Predictions of a model fitted to DFT for known or invented materials (not calculations)

Within ML-r²SCAN+U, the (10$\bar{1}$) facet of Mn$_{3}$O$_{5}$(OH) (space group #8) (from the bulk band edges) is found to have an electron affinity χ of 5.28 eV.
Within ML-HSE06, the (121) facet of orthorhombic PrAlO$_{3}$ (from the bulk band edges) (remark: 4f levels left out) is found to have an electron affinity χ of 2.26 eV.